## Sn(100) on Ti2N(111) (anti-rutile structure)
ML-r2SCAN+rVV10 results
remark: this method failed a lab check
interfacial work of separation: 1.90 J/m²